Calculated results with some random noise added

| Crystal | Symmetry | System | Method | Result |
|---|---|---|---|---|
| alpha-Al2O3 | - | Y_Al–Cl_O pair | approximate HSE06 hybrid DFT | transition level ε(+/2+) measured down from the CBM 8.36 eV |
| HfO4Zr | Pc | H_i–Ti_Hf pair, ordered mixed crystal | approximate HSE06 hybrid DFT | pair binding energy for EF at midgap (positive = bound) -0.03 eV |